Machine-learning estimates, not calculations

| formula | symmetry | case | functional | remark | result |
|---|---|---|---|---|---|
| diamond-cubic germanium | - | Ge-vacancy-assisted migration of Ge-site Se, charge state 0 | ML-estimated r2SCAN | - | migration barrier 1.47 eV |
| rutile SnO2 | P42/mnm | C on O's site next to a vacancy of O | estimated HSE06 | - | binding energy for C(O)^{2+} + V(O)^{2+} -> (C(O)-V(O))^{4+} (energy cost of separating the pair) -0.42 eV |
| zinc-blende ZnS | F-43m | C(S)–Re(Zn) complex | surrogate HSE06 | - | binding energy for C(S)^{2-} + Re(Zn)^{1+} -> (C(S)-Re(Zn))^{1-} (energy cost of separating the pair) 1.69 eV |
| zinc-blende cadmium telluride | F-43m | Cl(Te)–K(i) complex | surrogate HSE06 | shallow levels aren't counted | E(2+/0) - E_VBM 1.39 eV |
| α-Al2O3 | R-3c | vacancy of Al next to interstitial O | ML-estimated HSE06 | - | binding energy for V(Al)^{1-} + O(i)^{0} -> (V(Al)-O(i))^{1-} (energy cost of separating the pair) 2.64 eV |
| IGZO | P2/m | Zr(Ga)–F(i) complex, ordered mixed crystal | surrogate HSE06 | shallow levels aren't counted | E(1+/0) - E_VBM 0.58 eV |
| CuAu-type GaInAs2 | - | Fe(Ga)–Nb(In) complex, ordered mixed crystal | ML-HSE06 | - | binding energy for Fe(Ga)^{1-} + Nb(In)^{2+} -> (Fe(Ga)-Nb(In))^{1+} (energy cost of separating the pair) 0.61 eV |
| fcc platinum | - | Pt-vacancy-assisted migration of Pt-site Ta | surrogate r2SCAN | - | migration barrier 1.49 eV |
| monoclinic hafnia | - | Na(Hf)–Fe(i) complex | surrogate HSE06 | shallow levels aren't counted | E(3+/2+) - E_VBM 0.54 eV |
| c-silicon | - | Cr(i)–Si(i) complex | ML-HSE06 | - | binding energy for Fermi energy at the conduction band edge (energy cost of separating the pair) 2.23 eV |
| wurtzite zinc oxide | - | interstitial F atom paired with an interstitial vanadium atom | ML-HSE06 | - | binding energy for F(i)^{1-} + vanadium(i)^{1+} -> (F(i)-vanadium(i))^{0} (energy cost of separating the pair) 0.95 eV |
| 4H-silicon carbide | - | Mg(Si)–Si(C) complex | ML-estimated HSE06 | shallow levels aren't counted | acceptor ionization energy (0/1-) 1.39 eV |
| beta-gallium(III) oxide | - | In(Ga)–Se(O) complex | ML-HSE06 | - | binding energy for neutral defects (energy cost of separating the pair) -0.1 eV |
| beta-silicon nitride | - | S(N)–Sn(Si) complex | estimated HSE06 | - | binding energy for S(N)^{1-} + Sn(Si)^{2-} -> (S(N)-Sn(Si))^{3-} (energy cost of separating the pair) 0.37 eV |
| wurtzite gallium nitride | - | P(Ga)–Li(i) complex | ML-predicted HSE06 | shallow levels aren't counted | E(3+/1+) - E_VBM 2.27 eV |
| hafnium silicate | I4_1/amd | Al(Hf)–Sn(Si) complex | ML-HSE06 | shallow levels aren't counted | E(1-/3-) - E_VBM 6.02 eV |
| MgO | Fm-3m | Ge on Mg's site next to a vacancy of O | ML-HSE06 | - | binding energy for Fermi energy at the conduction band edge (energy cost of separating the pair) 2.05 eV |
| rutile germania | P4_2/mnm | Cr(i)–K(i) complex | ML-predicted HSE06 | - | binding energy for Fermi energy at mid-gap (energy cost of separating the pair) -0.39 eV |
| monoclinic zirconium dioxide | - | Cl(O)–Na(Zr) complex | ML-estimated HSE06 | - | binding energy for Fermi energy at the conduction band edge (energy cost of separating the pair) 1.14 eV |
| zinc-blende gallium arsenide | F-43m | Zn(Ga)–C(i) complex | estimated HSE06 | - | binding energy for Zn(Ga)^{1-} + C(i)^{2+} -> (Zn(Ga)-C(i))^{1+} (energy cost of separating the pair) 1.04 eV |
| 2H-molybdenum disulphide | - | Cl(S)–Mg(Mo) complex | surrogate HSE06 | - | binding energy for Fermi energy at the valence band edge (energy cost of separating the pair) 1.13 eV |
| α-quartz silica | P3_221 | Hf(Si)–Nb(Si) complex | estimated HSE06 | - | binding energy for neutral defects (energy cost of separating the pair) 0.23 eV |
| rhombohedral LAO | - | Be(La)–C(O) complex | ML-estimated HSE06 | - | binding energy for Fermi energy at mid-gap (energy cost of separating the pair) 2.83 eV |
| hexagonal boron nitride | - | As(B)–O(i) complex | estimated HSE06 | - | binding energy for As(B)^{0} + O(i)^{2-} -> (As(B)-O(i))^{2-} (energy cost of separating the pair) 1.43 eV |
| LiTaO3 | R3c | Se migration by the vacancy mechanism, rhombohedral, on O's site, paired with a vacancy of O, charge 0 | estimated HSE06 | - | migration barrier 3.54 eV |
| zinc-blende ZnSe | F-43m | W(Zn)–N(i) complex | surrogate HSE06 | - | binding energy for neutral defects (energy cost of separating the pair) 1.66 eV |
| orthorhombic disilicon dinitride oxide | - | diffusion of interstitial Ti, charge state +1 | estimated HSE06 | - | migration barrier 0.77 eV |
| wurtzite aluminum nitride | - | As(Al)–Zr(Al) complex | ML-HSE06 | shallow levels aren't counted | E(3+/1+) - E_VBM 2.39 eV |
| zinc-blende ZnTe | - | diffusion of interstitial Fe, charge state +3 | ML-HSE06 | - | migration barrier 0.82 eV |
| bixbyite indium(III) oxide | - | Ge(In)–Ge(In) complex | ML-estimated HSE06 | - | binding energy for Fermi level at the host's own trapped hole's level (energy cost of separating the pair) -0.3 eV |
| bulk 2H-tungsten diselenide | - | diffusion of interstitial Ga, charge state +1 | ML-HSE06 | - | migration barrier 1.29 eV |
| zinc-blende InP | F-43m | Al on In's site next to Ni on In's site | surrogate HSE06 | - | binding energy for Al(In)^{0} + Ni(In)^{0} -> (Al(In)-Ni(In))^{0} (energy cost of separating the pair) -0.01 eV |